crystal, space group, theory, low-frequency dielectric constant
orthorhombic barium titanium oxide BaTi₄O₉, #59, ML-r2SCAN meta-GGA, 43.0
Na2CN2, C2/m, ML-r2SCAN meta-GGA, 6.06
tetragonal GeLaNbO₆, #102, ML-r2SCAN+U and HSE06, 29.9
hexagonal Cl₂F₁₂Sr₇, #174, ML-r2SCAN meta-GGA, 9.0
tetragonal F₁₃GaSb₄, #82, ML-r2SCAN meta-GGA, 23.1
triclinic BeGa₃HgRbTe₆, #2, ML-r2SCAN and r2SCAN+rVV10, 11.4
orthorhombic H₂MgO₂, #19, ML-r2SCAN meta-GGA, 6.06
rhombohedral ordered Hg₀.₅Zn₀.₅Se, #148, ML-r2SCAN and r2SCAN+rVV10, 14.4